Machine-learning estimates, not calculations

Task: estimate the ML-estimated r2SCAN+rVV10 result for In(101) covered by Ti2GaN(10-10).
Answer: work of separation 1.52 J/m²